Estimates, from a fitted model

Columns: ML-estimated high-frequency dielectric constant; ML-estimated volume per atom [Å³]; ML-estimated band gap [electronvolts]
TiCu4As4 | 12.9, 16.69, 0.69
NbRb2F7 | 2.07, 17.26, 6.10
Tl2Ge3P2S12 | 5.6, 24.4, 2.77
Al0.42In0.58N | 5.2, 13.03, 2.47
I2O7 | 3.90, 14.39, 3.11
Cd0.87Zn0.13As2 | 11.0, 25.0, 0.97
Zn2Se5O12 | 3.87, 13.86, 4.15
PtMgSO6 | 3.66, 11.68, 2.76
BaCsF3 | 2.14, 23.5, 9.84
SrZr2O2N2 | 5.8, 13.35, 2.56
MgGeAs2 (magnesium germanium arsenide) | 9.7, 24.3, 1.49
Ca3MnMo3N8 | 7.6, 13.73, 1.37
Cu2SiO4 | 3.89, 10.56, 2.60
TmBa2O3Cl | 3.70, 19.90, 5.00
CsCuF3 (space group Pm-3m) | 2.62, 16.25, 3.37
Bi0.34Yb0.66VO4 | 4.31, 13.45, 2.92
Rb13TaSiSn3S17 | 3.61, 31.5, 2.72
Pb2AsO4 | 4.56, 17.00, 3.36
SnInKAs2 | 10.3, 28.7, 0.83
Sc6SiTe6O23 | 4.19, 13.83, 4.23
NbNaSiO5 | 3.60, 12.19, 4.13
CdH2 | 5.2, 12.43, 3.41
RbCl3 | 2.89, 29.8, 3.30
LiSbGeO5 | 3.21, 11.69, 4.49
CoCl0.08F1.92 | 2.31, 12.00, 5.40
NaBaF3 | 2.15, 15.58, 10.09
BaN0.5P1.5 | 8.2, 25.0, 1.18
Ag2Co2BaClF7 | 2.62, 15.35, 3.54
PtNa2Se2O8 (space group P-1) | 3.35, 13.95, 2.56
Ge0.05MgP2Sn0.95 | 7.9, 24.6, 1.93
Pb1.83Mg1.3Ta0.7O6.39 | 4.80, 12.46, 2.59
Tb2Se3 (terbium(III) selenide) | 8.6, 24.7, 1.77